Neural-network predictions for real and hypothetical materials:

We ran ML-r2SCAN on HfMnRuPt in F-43m and found that its longitudinal sound speed is 4.7 km/s.

When BaPtCu in Imma is calculated with ML-r2SCAN, the longitudinal sound speed is 3.3 km/s.

When Ti2In13Ni3Sn2Pt6 in P-31m is calculated with ML-r2SCAN, the longitudinal sound speed is 4.0 km/s.

We ran ML-r2SCAN on Mg3CuGa3Y2 in P-62m and found that its longitudinal sound speed is 5.2 km/s.

We ran ML-r2SCAN on Ag2ScOsO6 in P6_3mc and found that its longitudinal sound speed is 4.7 km/s.

When V5Co4Sn3Pd3Pt in P2_1/m is calculated with ML-r2SCAN, the longitudinal sound speed is 4.9 km/s.

We ran ML-r2SCAN on HgGaAlS4 in P4/nbm and found that its longitudinal sound speed is 4.0 km/s.

We ran ML-r2SCAN+U on NbVO4 in P2_1/c and found that its longitudinal sound speed is 8.3 km/s.